Predictions of a model fitted to DFT:

formula; functional; remark; result
AlxGa1−xSb (x = 0.875)/In0.75Al0.0625Ga0.1875As0.8125Sb0.1875 heterostructure (substrate: InP0.5625Sb0.4375(110)); ML-HSE06 + SOC; this method failed a lab check; valence band lineup (Al0.875Ga0.125Sb measured from In0.75Al0.0625Ga0.1875As0.8125Sb0.1875) 0.0 eV
Si1−xGex (x = 0.21875)/ZnSe1−xTex (x = 0.3125) heterostructure (substrate: Si0.875Ge0.125(001)); ML-HSE06 + SOC; this method failed a lab check; valence band lineup (Si0.78125Ge0.21875 measured from ZnSe0.6875Te0.3125) 0.1 eV